Machine-learning estimates, not calculations

With surrogate HSE06, we obtain for substitutional Se on the As sublattice next to a F_i interstitial in cubic GaAs a pair binding energy for a Fermi level at the conduction band's bottom of 0.46 eV.

With ML-HSE06, we obtain for a complex of Nb substituting for Hf and a Li_i interstitial in monoclinic HfO2 a binding energy (positive if they attract) (between neutral defects) of 1.45 eV.

With ML-HSE06, we obtain for Ge on C's site next to interstitial Ni in cubic diamond (C) a binding energy evaluated at the conduction band's bottom of 0.63 eV.

Calculations on interstitial Cr next to interstitial Si in diamond cubic Si (Fd-3m) with ML-estimated HSE06 yield an energy gain upon Cr_i(+1) + Si_i(0) → Cr_i–Si_i(+1) of 1.56 eV.

Calculations on a single Cu interstitial directly beside F occupying one O site in α-quartz SiO2 with ML-predicted HSE06 yield a binding energy (positive if they attract) (Fermi level at the valence band's top) of -1.83 eV.

Calculations on the As_O-N_O complex in A-type La2O3 with ML-estimated HSE06 yield a neutral binding energy of 1.37 eV.

With surrogate HSE06, we obtain for Be on C's site next to Sb on Si's site in 4H-SiC a binding energy (positive if they attract) (Be_C(0) + Sb_Si(+1) → Be_C–Sb_Si(+1)) of 1.02 eV.

With ML-predicted HSE06, we obtain for the V_O-V_O pair in monoclinic ZrO2 a binding energy (positive if they attract) (v_O(+1) + v_O(+2) → v_O–v_O(+3)) of -0.24 eV.

With ML-estimated HSE06, we obtain for the nearest-neighbour configuration of the Y-on-Sn substitution and Zr substituting for Sn in litharge-type SnO a Fermi-level-dependent binding energy at the conduction band's bottom of 0.02 eV.

Calculations on Cd on Ga's site next to Ti on Ga's site in β-Ga2O3 with surrogate HSE06 yield a binding energy of the +2 complex of -0.07 eV.

With ML-predicted HSE06, we obtain for Ti replacing an Al atom beside Cu in place of one Al atom in α-Al2O3 a fixed-charge binding energy for Cu_Al(-2) + Ti_Al(+1) → Cu_Al–Ti_Al(-1) of 1.47 eV.

With ML-estimated HSE06, we obtain for Mg on La's site next to Si on Al's site in rhombohedral LaAlO3 a charge-neutral pair binding energy of 5.14 eV.

With ML-predicted HSE06, we obtain for As on Si's site next to S on Ge's site in zinc-blende SiGe (an ordered alloy) an energy gain upon As_Si(+1) + S_Ge(0) + e⁻ → As_Si–S_Ge(0) of 1.19 eV.

With ML-predicted HSE06, we obtain for substitutional Hf on the In sublattice next to a Ni interstitial in bixbyite In2O3 a fixed-charge binding energy (q = +3) of -0.85 eV.

Calculations on the Lu-on-In substitution immediately neighbouring a single Li atom replacing In in CuAu-I ordered InGaAs2 (P-4m2) (an ordered alloy) with estimated HSE06 yield a charge-conserving binding energy for Li_In(-2) + Lu_In(0) → Li_In–Lu_In(-2) of 0 eV.

Calculations on Sr on Hf's site next to a vacancy of Hf in Hf0.5Zr0.5O2 in hafnia's polar orthorhombic form, with Hf and Zr in alternate (001) planes with estimated HSE06 yield a complex binding energy, Sr_Hf(-2) + v_Hf(-2) → Sr_Hf–v_Hf(-4) of 0.46 eV.